K3NaAc4S8 (P-1, #2) by ML-HSE06 => predicted electronic band gap 3.6 eV
Rb2US4 (I4/mmm, #139) by ML-r2SCAN => bulk elastic modulus 30 GPa
WP2 on N-terminated diamond(111) by ML-r²SCAN with HSE06 band edges (remark: this method failed a lab check) => φ_Bn 1.2 eV
Ta2O5-Al2O3 glass (26 mol% Al2O3, balance Ta2O5) by ML-r²SCAN+rVV10 (remark: a learned potential made the glass) => gravimetric density 6.7 g cm⁻³
Bi (0001)/MoB2 (10−14) (rhombohedral MoB2 type) by ML-r²SCAN+rVV10 (remark: this method failed a lab check) => separation work 1.2 J m-2
CdNi on amorphous ZrO2 by ML-r2SCAN (remark: a learned potential made the glass) => W_sep (unrelaxed) 0.7 J m-2
La2Pa2O7Cl2 (C2/m, #12) by ML-r2SCAN (remark: without LO-TO splitting) => highest-frequency Γ mode without LO–TO splitting 673 cm⁻¹
Y2Co4Pb3Ga (P-4m2, #115) by ML-r2SCAN => predicted electronic band gap 0.0 eV